{"formula": "hexagonal Sr₂Hf₃O₈", "sg": "P6₃mc, no. 186", "case": "at T = 300 K", "xc": "ML-DFT (r2SCAN)", "isotopically pure lattice thermal conductivity [W/(m K)]": 5.0}
{"formula": "cubic CdS(110)/monoclinic PbTi₃O₇(001) heterostructure", "xc": "ML-r²SCAN+rVV10 with HSE06 band edges", "valence offset (film less substrate) [eV]": 0.45}
{"formula": "tetragonal Ni₃P(110) on a tetragonal BaHfN₂(001) substrate", "xc": "ML-r²SCAN+rVV10 with HSE06 band edges", "remark": "this method failed a lab check", "electron barrier [eV]": 0.83}
{"formula": "Al₀.₈₇₅Ga₀.₁₂₅As/AlAs₀.₅₆₂₅P₀.₄₃₇₅, pseudomorphic on GaAs(001)", "xc": "ML-HSE06+SOC", "remark": "this method failed a lab check", "hole barrier from the first layer into the second [eV]": 0.23}